Estimated by a model fitted to DFT

{"compound": "zinc-blende GaP", "space_group": "F-43m", "system": "F on P's site next to Li on Ga's site", "method": "ML-HSE06", "remark": "shallow levels aren't counted", "ε(-/2-) − E_v [eV]": 1.8}
{"compound": "bixbyite Sc2O3", "system": "defect pair of Ca at the Sc position and C at the Sc position", "method": "ML-HSE06", "remark": "shallow levels aren't counted", "ε(2-/4-) − E_v [eV]": 5.05}
{"compound": "α-Al2O3", "system": "defect pair of Nb at the Al position and Mn at the Al position", "method": "estimated HSE06", "remark": "shallow levels aren't counted", "ε(+/0) − E_v [eV]": 4.19}
{"compound": "monoclinic HfO2", "space_group": "P21/c", "system": "defect pair of the Co interstitial and the Be interstitial", "method": "surrogate HSE06", "remark": "shallow levels aren't counted", "ε(2+/+) − E_v [eV]": 4.2}
{"compound": "wurtzite GaN", "space_group": "P63mc", "system": "defect pair of the N vacancy and S at the N position", "method": "surrogate HSE06", "remark": "shallow levels aren't counted", "ε(2+/+) − E_v [eV]": 2.43}
{"compound": "c-Si", "system": "defect pair of the Na interstitial and substitutional Ag", "method": "estimated HSE06", "remark": "shallow levels aren't counted", "ε(+/0) − E_v [eV]": 0.37}
{"compound": "β-Ga2O3", "space_group": "C2/m", "system": "defect pair of the O self-interstitial and Zn at the Ga position", "method": "ML-HSE06", "remark": "shallow levels aren't counted", "ε(-/3-) − E_v [eV]": 3.7}
{"compound": "HfZrO4", "space_group": "Pc", "system": "Be on Zr's site next to interstitial O, an ordered alloy", "method": "estimated HSE06", "remark": "shallow levels aren't counted", "ε(0/2-) − E_v [eV]": 1.82}
{"compound": "α-quartz GeO2", "system": "defect pair of Zn at the Ge position and B at the Ge position", "method": "ML-HSE06", "remark": "shallow levels aren't counted", "ε(0/-) − E_v [eV]": 1.86}
{"compound": "C", "space_group": "Fd-3m", "system": "defect pair of the H interstitial and substitutional Cu", "method": "ML-HSE06", "remark": "shallow levels aren't counted", "ε(-/2-) − E_v [eV]": 3.84}
{"compound": "bixbyite Y2O3", "system": "defect pair of the Be interstitial and the O vacancy", "method": "ML-estimated HSE06", "remark": "shallow levels aren't counted", "ε(3+/2+) − E_v [eV]": 2.58}
{"compound": "monoclinic ZrO2", "space_group": "P21/c", "system": "defect pair of B at the Zr position and Ag at the Zr position", "method": "ML-HSE06", "remark": "shallow levels aren't counted", "ε(+/0) − E_v [eV]": 0.69}
{"compound": "4H-SiC", "space_group": "P63mc", "system": "O on C's site next to Sc on Si's site", "method": "ML-predicted HSE06", "remark": "shallow levels aren't counted", "ε(+/0) − E_v [eV]": 2.52}
{"compound": "zinc-blende AlAs", "space_group": "F-43m", "system": "vacancy of As next to interstitial H", "method": "ML-estimated HSE06", "remark": "shallow levels aren't counted", "ε(0/-) − E_v [eV]": 1.75}
{"compound": "alpha-quartz SiO2", "space_group": "P3221", "system": "Re on Si's site next to interstitial Fe", "method": "estimated HSE06", "remark": "shallow levels aren't counted", "ε(+/0) − E_v [eV]": 4.39}
{"compound": "2H-AlN", "system": "defect pair of Ti at the Al position and I at the N position", "method": "ML-predicted HSE06", "remark": "shallow levels aren't counted", "ε(2+/+) − E_v [eV]": 3.4}
{"compound": "h-BN", "space_group": "P63/mmc", "system": "Sn on B's site next to interstitial Be", "method": "ML-predicted HSE06", "remark": "shallow levels aren't counted", "ε(3+/+) − E_v [eV]": 0.89}
{"compound": "bixbyite In2O3", "space_group": "Ia-3", "system": "Cu on In's site next to Mn on In's site", "method": "ML-HSE06", "remark": "shallow levels aren't counted", "ε(-/2-) − E_v [eV]": 2.3}
{"compound": "ceria (CeO2)", "space_group": "Fm-3m", "system": "W on Ce's site next to a vacancy of Ce", "method": "ML-HSE06", "remark": "shallow levels aren't counted", "ε(+/0) − E_v [eV]": 1.2}
{"compound": "rutile SnO2", "system": "defect pair of the F interstitial and Zn at the Sn position", "method": "ML-estimated HSE06", "remark": "shallow levels aren't counted", "ε(+/0) − E_v [eV]": 0.42}
{"compound": "periclase (MgO)", "system": "defect pair of the O vacancy and As at the O position", "method": "surrogate HSE06", "remark": "shallow levels aren't counted", "ε(4+/3+) − E_v [eV]": 0.45}
{"compound": "InGaZnO4", "space_group": "P2/m", "system": "defect pair of the vanadium interstitial and W at the Zn position, compositionally ordered alloy", "method": "estimated HSE06", "remark": "shallow levels aren't counted", "ε(5+/3+) − E_v [eV]": 1.64}
{"compound": "hexagonal La2O3", "system": "defect pair of Re at the La position and Ag at the La position", "method": "ML-HSE06", "remark": "shallow levels aren't counted", "ε(-/2-) − E_v [eV]": 4.03}
{"compound": "anatase TiO2", "system": "defect pair of the C interstitial and Sn at the Ti position", "method": "estimated HSE06", "remark": "shallow levels aren't counted", "ε(+/0) − E_v [eV]": 3.47}
{"compound": "zinc-blende SiGe", "space_group": "F-43m", "system": "Mg on Si's site next to Sn on Ge's site, an ordered alloy", "method": "ML-predicted HSE06", "remark": "shallow levels aren't counted", "ε(0/-) − E_v [eV]": 0.27}
{"compound": "CuAu-type In0.5Ga0.5As", "system": "defect pair of Ca at the In position and Be at the Ga position, compositionally ordered alloy", "method": "surrogate HSE06", "remark": "shallow levels aren't counted", "ε(0/-) − E_v [eV]": 0.08}
{"compound": "wurtzite BeO", "space_group": "P63mc", "system": "Na on Be's site next to interstitial Cl", "method": "estimated HSE06", "remark": "shallow levels aren't counted", "ε(-/2-) − E_v [eV]": 6.39}
{"compound": "diamond-cubic Ge", "system": "defect pair of substitutional S and substitutional P", "method": "ML-predicted HSE06", "remark": "shallow levels aren't counted", "ε(+/-) − E_v [eV]": 0.74}
{"compound": "cuprite Cu2O", "system": "defect pair of the O vacancy and Ge at the Cu position", "method": "surrogate HSE06", "remark": "shallow levels aren't counted", "ε(0/-) − E_v [eV]": 1.72}